Machine-learning estimates, not calculations

## 4H-SiC (P63mc), Cl on C's site next to Ga on C's site
ML-estimated hybrid DFT (HSE06) results
remark: shallow levels aren't counted
(1−/2−) double acceptor level above the valence band: 3.14 eV

## monoclinic HfO₂, Sn–N complex (Sn(Hf)–Nᵢ)
surrogate hybrid DFT (HSE06) results
remark: shallow levels aren't counted
(3−/5−) transition level above the valence band: 5.12 eV